Machine-learning estimates, not calculations

With surrogate r2SCAN+rVV10, we obtain for a film of cubic LaP(100) on antifluorite Na2Te(110) a work of separation per unit area of 0.5 J/m^2.

With surrogate r2SCAN+rVV10, we obtain for a film of fcc Cu(110) on rhombohedral Ni3Se2(10-11) a work of separation per unit area of 1.8 J/m^2.

With surrogate r2SCAN+rVV10, we obtain for a film of fcc Pt(110) on tetragonal WB(001) a work of separation per unit area of 4.6 J/m^2.

With surrogate r2SCAN+rVV10, we obtain for I4/m Ti5Se4(100) on P4/nmm HfSiS(001) a work of separation per unit area of 0.3 J/m^2.

With surrogate r2SCAN+rVV10, we obtain for a film of tetragonal Nb3Si(110) on orthorhombic W2C(010) a work of separation per unit area of 5.8 J/m^2.

With surrogate r2SCAN+rVV10, we obtain for a film of monoclinic As2Se3(010) on rhombohedral GeTe(11-20) a work of separation per unit area of 0.4 J/m^2.

With surrogate r2SCAN+rVV10, we obtain for F-43m TbNiSb(110) on R3c BiAlO3(11-20) a work of separation per unit area of 2.2 J/m^2.

Calculations on C2 Ni5Ge3(100) on P6/mmm YSi2(10-10) with surrogate r2SCAN+rVV10 yield a work of separation per unit area of 3.4 J/m^2.

With surrogate r2SCAN+rVV10, we obtain for Pnma Sr3SiO(010) on Cmc21 Si2N2O(110) a work of separation per unit area of 2.8 J/m^2.

With surrogate r2SCAN+rVV10, we obtain for a film of hexagonal Co(0001) on rhombohedral Ni3C(10-14) a work of separation per unit area of 4.3 J/m^2.

With surrogate r2SCAN+rVV10, we obtain for Fd-3m YNi2(111) on Pnma Cr3C(010) a work of separation per unit area of 4.1 J/m^2.

With surrogate r2SCAN+rVV10, we obtain for Pm-3m PrCd(111) on Im-3m V(111) a work of separation per unit area of 2.9 J/m^2.

Calculations on a film of cubic Cu3Au(100) on tetragonal Mo5Si3(110) with surrogate r2SCAN+rVV10 yield a work of separation per unit area of 3.8 J/m^2.

Calculations on Tl(0001) on CaO(110) (rock salt structure) with surrogate r2SCAN+rVV10 (remark: this method failed a lab check: a work of adhesion's change between two substrates) yield an interface separation energy of 0.9 J/m^2.

Calculations on Im-3m Ta(100) on Cmcm ScSi(111) with surrogate r2SCAN+rVV10 yield a work of separation per unit area of 3.2 J/m^2.

With surrogate r2SCAN+rVV10, we obtain for Cmcm Hf3AlN(010) on Fd-3m LaPt2(110) a work of separation per unit area of 4.2 J/m^2.